Na<sub>2</sub>ZnSnO<sub>4</sub> [Pc, no. 7] by ML-DFT (r2SCAN) => electronic permittivity by r2SCAN 3.14
Ca<sub>2</sub>Si [Pnma, no. 62] by ML-hybrid DFT (HSE06) => electronic permittivity 12.2
FeAlCr2O6 [R3] by ML-hybrid DFT (HSE06) => electronic permittivity 4.87
Si<sub>7</sub>O [P-43m, no. 215] by ML-hybrid DFT (HSE06) => electronic permittivity 9.3
NaFeGeO<sub>4</sub> [Pnma, no. 62] by ML-r²SCAN and HSE06 => electronic permittivity 3.61
Ba<sub>2</sub>V<sub>2</sub>O<sub>7</sub> [P-1, no. 2] by ML-hybrid DFT (HSE06) => electronic permittivity 3.29
In<sub>2</sub>AlFeO<sub>6</sub> [R3, no. 146] by ML-r²SCAN+U and HSE06 => electronic permittivity 4.28
BaIrTeO<sub>6</sub> [P1, no. 1] by ML-r²SCAN and HSE06 => electronic permittivity 4.11
Ag<sub>2</sub>In<sub>2</sub>Se<sub>3</sub>S [C2, no. 5] by ML-DFT (r2SCAN) => electronic permittivity by r2SCAN 7.81
CsTiOF<sub>3</sub> [Ama2, no. 40] by ML-r²SCANh => electronic permittivity 2.61
AgTa(AsO<sub>4</sub>)<sub>2</sub> [C2/m, no. 12] by ML-DFT (r2SCAN) => electronic permittivity 3.47
K<sub>2</sub>SeS<sub>4</sub> [C2/c, no. 15] by ML-DFT (r2SCAN) => electronic permittivity 4.51
LiPtRhO<sub>4</sub> [P2/m, no. 10] by ML-hybrid DFT (HSE06) => electronic permittivity 5.58
Li4OCl2 [I4/mmm] by ML-hybrid DFT (HSE06) => electronic permittivity 2.75
LiYRuH6 [P1] by ML-hybrid DFT (HSE06) => electronic permittivity 4.96
Sr<sub>2</sub>Pd<sub>3</sub>O<sub>8</sub> [R-3m, no. 166] by ML-DFT (r2SCAN) => electronic permittivity 6.27